Calculated results with some random noise added

Q: What does approximate HSE06 give for a complex of B in place of one Ga atom and a Zn atom occupying a Ga site in wurtzite GaN?
A: The transition level below conduction band (0/-1) is 2.59 eV.